Rough figures, taken from calculations and perturbed at random

crystal	space group	case	method	remark	result
C	Fd-3m, no. 227	vanadium interstitial migration, diamond-cubic, charge state 0, unpaired electrons: 1	approximate r²SCAN	-	3D migration barrier 2.34 eV
AlN	P63mc	vacancy-mediated Ga diffusion, wurtzite, on Al's site, paired with a vacancy of Al, charge -3	approximate r2SCAN	-	migration energy (within the (0 0 1) plane) 2.1 eV
BAs	F-43m	interstitial W in charge state 0, zinc-blende	approximate HSE06	In r2SCAN the search met a form with two or more host atoms on other elements' sites, 2.8 eV under the path's top	migration barrier (in all three dimensions) 3.93 eV
La2O3	P-3m1	Ga substituting La and migrating via a La vacancy carrying total charge -3, hexagonal	approximate r2SCAN	-	activation energy for migration (within the (0 0 1) plane) 2.02 eV